Estimates for ideal, clean interfaces

{"compound": "CaCO3(10-14) on Sr2Si(001)", "method": "ML-predicted r2SCAN+rVV10", "work of separation (WoS) [J/m2]": 0.81}
{"compound": "PtTe(0001) on SrMg2Sb2(0001)", "method": "ML-predicted r2SCAN+rVV10", "remark": "this method failed a lab check: work of separation", "work of separation (WoS) [J/m2]": 0.62}